ML estimates for materials that may not exist (not simulated directly)

ML-r2SCAN+rVV10 with HSE06 band edges gives Bi2Te2S(0001)/BiOCl(001) an Ev(Bi2Te2S) - Ev(BiOCl) of 2.82 eV.